Estimates, from a fitted model

Columns: ML-estimated band gap [eV]; ML-estimated static dielectric constant ε(0); ML-estimated incompressibility [GPa]; ML-estimated Young's modulus E [GPa]; ML-estimated heat conductivity [W/(m K)]
PrH3 (P-3c1, trigonal) | 2.2 20.4 74 110 4.53
Li1.88SrNa0.12P2O7 | 7.5 7.3 56 77 1.49
LaTm3S6 | 2.3 17.3 77 90 1.56
Ca4Se3O4 (Amm2, orthorhombic) | 2.2 12.5 59 66 2.81
Ru0.9Rh0.1S1.95 | 1.2 17.5 186 290 14.2
Dy2.4Er0.6Al0.5SiS7 | 2.6 15.0 75 90 1.00
Ca2BeP2 | 1.8 15.1 62 100 3.42
Rb3Ga0.1B0.9H6 | 4.7 6.6 13.2 18 0.99
Ba4Al4SnSe12 | 2.4 10.7 30.6 41 0.63
RbY3SnSe7 | 1.8 14.0 41.0 53 0.80
Li2CuSbS3 (P21/c, monoclinic) | 1.7 14.3 34.2 44 0.84
Bi4Ge1.2Si1.8O12 | 3.9 22.5 73 110 1.93
NiB12H10S18O6 (P21/c, monoclinic) | 2.8 4.75 16.3 28 3.47
Mg3(B25O4)2 | 3.2 8.0 214 410 38.3
NaErBr4 | 5.1 6.8 16.1 19 0.81
I4/mcm YTlSe2 | 1.5 23.5 40.9 59 1.13